| formula | symmetry | functional | energy separation between the two highest valence bands [eV] |
|---|---|---|---|
| SrGe3Se4 | Pm | ML-r2SCAN | 0.21 |
| Y2SmGaAl4O12 | C2/c | ML-r2SCAN | 0.01 |